Estimated by a model fitted to DFT

Task: estimate the ML-predicted r2SCAN meta-GGA result for V_N-mediated Re_N diffusion in WC-type tantalum(III) nitride.
Answer: migration barrier 4.77 eV

Q: What does ML-estimated HSE06 hybrid DFT give for Fe_Ga-C_P in gallium monophosphide?
A: The association energy (isolated defects minus complex) for neutral defects is 0.24 eV.

Task: estimate the ML-r2SCAN meta-GGA result for N migration by the vacancy mechanism in GeO2 [P42/mnm] (rutile, on O's site, paired with a vacancy of O, charge +3).
Answer: migration barrier 2.22 eV

Task: estimate the surrogate HSE06 hybrid DFT result for V_O-Li_Zr in monoclinic zirconium(IV) oxide [P2₁/c, monoclinic] (remark: shallow levels aren't counted).
Answer: (-2/-3) thermodynamic transition level above the valence band edge 5.11 eV

Task: estimate the ML-estimated r2SCAN meta-GGA result for Wᵢ diffusion in tetragonal tin(II) oxide (doubly positive).
Answer: migration barrier 1.13 eV

Task: estimate the ML-predicted HSE06 hybrid DFT result for Nᵢ-Li_Ga in gallium mononitride.
Answer: association energy (isolated defects minus complex) for neutral defects 4.07 eV

Q: What does ML-predicted r2SCAN meta-GGA give for V_Hf-mediated As_Hf diffusion in polar orthorhombic hafnium(IV) oxide (triply negative)?
A: The migration barrier is 3.01 eV.

Task: estimate the surrogate HSE06 hybrid DFT result for I on N's site next to interstitial Cr in wurtzite AlN [P63mc].
Answer: association energy (isolated defects minus complex) for Fermi level at the conduction band minimum 0.97 eV

Q: What does ML-estimated HSE06 hybrid DFT give for Crᵢ-V_As in aluminium arsenide?
A: The association energy (isolated defects minus complex) for V_As (q = -1) + Crᵢ (q = +1) → (V_As-Crᵢ) (q = 0) is 1.86 eV.

Q: What does ML-estimated HSE06 hybrid DFT give for Sn on Zn's site next to Ti on Zn's site in zinc-blende ZnSe [F-43m]?
A: The association energy (isolated defects minus complex) for Sn_Zn (q = +2) + Ti_Zn (q = +2) → (Sn_Zn-Ti_Zn) (q = +4) is -1.34 eV.

Q: What does ML-predicted HSE06 hybrid DFT give for Si_Y-P_Y in C-type yttrium sesquioxide (remark: shallow levels aren't counted)?
A: The (+3/+1) thermodynamic transition level above the valence band edge is 3.5 eV.

Q: What does ML-HSE06 hybrid DFT give for Sr_Cd-I_Te in cadmium(II) telluride?
A: The association energy (isolated defects minus complex) for I_Te (q = +1) + Sr_Cd (q = 0) → (I_Te-Sr_Cd) (q = +1) is 0.18 eV.